Estimated by a model fitted to DFT

With ML-estimated r2SCAN+rVV10, we obtain for a cubic rhodium silicide (110)/cubic Laves phase NdPt2 (110) stack an interfacial work of separation of 3.15 J m⁻². With ML-estimated r2SCAN+rVV10, we obtain for Zn(0001) on B-ended NbB2(0001) (aluminium diboride structure) (remark: this method has passed no lab check, and failed one on pairs that react) an interfacial work of separation of 1.76 J m⁻². With ML-estimated r2SCAN+rVV10, we obtain for an α-Co2Si (100)/cubic Ni3Ge (111) stack an interfacial work of separation of 3.88 J m⁻². Calculations on a pyrite-type palladium diarsenide (110)/D88 pentatitanium trisilicide (10-10) stack with ML-estimated r2SCAN+rVV10 yield an interfacial work of separation of 3.23 J m⁻². With ML-estimated r2SCAN+rVV10, we obtain for a rhombohedral chromium tribromide (0001)/cubic magnesium stannide (111) stack an interfacial work of separation of 0.33 J m⁻². With ML-estimated r2SCAN+rVV10, we obtain for a fcc copper (110)/cubic LaNi2 (100) stack an interfacial work of separation of 3.12 J m⁻². With ML-estimated r2SCAN+rVV10, we obtain for a tetragonal Ca3BN3 (110)/triclinic HZO (001) [baddeleyite (001)] stack an interfacial work of separation of 1.42 J m⁻². Calculations on a monoclinic CuAl (10-1)/hexagonal magnesium (10-10) stack with ML-estimated r2SCAN+rVV10 yield an interfacial work of separation of 1.86 J m⁻². With ML-estimated r2SCAN+rVV10, we obtain for an orthorhombic Sr3Sn2O7 (100)/cubic iridium triphosphide (100) stack an interfacial work of separation of 1.22 J m⁻². With ML-estimated r2SCAN+rVV10, we obtain for a hexagonal magnesium (0001)/B2 NdCd (100) stack an interfacial work of separation of 1.52 J m⁻². Calculations on Y(0001) on ZrSiO4(101) (zircon structure) with ML-estimated r2SCAN+rVV10 (remark: this method failed a lab check: a work of adhesion's change between two substrates) yield an interfacial work of separation of 2.2 J m⁻². With ML-estimated r2SCAN+rVV10, we obtain for an orthorhombic BiTi8O7 (010)/tetragonal barium tritelluride (100) stack (remark: this method failed a lab check: work of separation) an interfacial work of separation of 1.17 J m⁻². With ML-estimated r2SCAN+rVV10, we obtain for the hafnium (0001)–strontium hafnate (001) interface (remark: this method failed a lab check: a work of adhesion's change between two substrates) an interfacial work of separation of 2.18 J m⁻². With ML-estimated r2SCAN+rVV10, we obtain for a CuAu-I-type platinum manganese (101)/hexagonal scandium diboride (0001) stack an interfacial work of separation of 4.61 J m⁻². Calculations on an α-Th (111)/face-centered cubic platinum (111) stack with ML-estimated r2SCAN+rVV10 yield an interfacial work of separation of 5.28 J m⁻². With ML-estimated r2SCAN+rVV10, we obtain for an orthorhombic lanthanum gallate (001)/trigonal silicon nitride (10-10) stack an interfacial work of separation of 3.93 J m⁻². With ML-estimated r2SCAN+rVV10, we obtain for a cubic MgPd (111)/cubic hafnium nitride (100) stack an interfacial work of separation of 2.33 J m⁻². With ML-estimated r2SCAN+rVV10, we obtain for the ruthenium aluminide (110)–scandium phosphate (100) interface (remark: this method failed a lab check: a work of adhesion's change between two substrates) an interfacial work of separation of 0.68 J m⁻². With ML-estimated r2SCAN+rVV10, we obtain for a rhombohedral PdCoO2 (01-15)/tetragonal tantalum dioxide (110) stack an interfacial work of separation of 2.57 J m⁻². With ML-estimated r2SCAN+rVV10, we obtain for a cubic HoTl (111)/monoclinic tantalum diarsenide (20-1) stack an interfacial work of separation of 2.26 J m⁻². Calculations on Fm-3m Pd(100) on P4/nmm BaZrN2(001) with ML-estimated r2SCAN+rVV10 (remark: this method failed a lab check: work of separation) yield an interfacial work of separation of 1.79 J m⁻². Calculations on a trigonal dititanium oxide (0001)/hexagonal SrPd5 (10-10) stack with ML-estimated r2SCAN+rVV10 yield an interfacial work of separation of 5.14 J m⁻². Calculations on Pnnm RuSb2(110) on P-4m2 Ga2AsP(100) [zincblende (110)] with ML-estimated r2SCAN+rVV10 yield an interfacial work of separation of 0.8 J m⁻². With ML-estimated r2SCAN+rVV10, we obtain for a cubic ruthenium aluminide (110)/orthorhombic dimolybdenum carbide (010) stack an interfacial work of separation of 4.47 J m⁻².